Estimates, from a fitted model

Columns: ML-estimated band gap [eV]; ML-estimated bulk modulus K [gigapascals]; ML-estimated atomic volume [Å³]; ML-estimated linear coefficient of thermal expansion [10⁻⁶ K⁻¹]
ZnO0.9S0.1 is 2.93 129 12.78 5.6
P0.84As0.16O2 is 5.64 29.6 13.32 19
Na2SnTe3 is 1.08 18.0 32.3 27
Ge0.95Sn0.05Br2 is 2.93 17.1 30.3 30
BaNd2Zr3O10 is 4.81 151 14.33 9
RbSnBr2Cl (Pm-3m, No. 221) is 2.11 19.3 35.9 27
CeHfNbO6 is 2.67 140 13.16 7.3
AgScS2 is 2.07 69 19.86 13
Na0.03Rb0.97H is 4.69 10.3 27.3 32
Ca3MnFe2Te7 is 0.58 36.8 27.8 16
Mg3(AsO4)2 is 5.59 82 12.19 9
CsTe4GaBe2 is 2.08 28.7 30.5 18
Cs2InGaTe4 is 1.84 14.9 40.3 28
Mg(LaS2)2 is 2.87 67 23.4 12
Eu3Si2Ag2Se8 (I-43d, No. 220) is 2.20 42.5 25.6 12
Ru0.85Zr0.15S2 is 1.01 141 16.09 9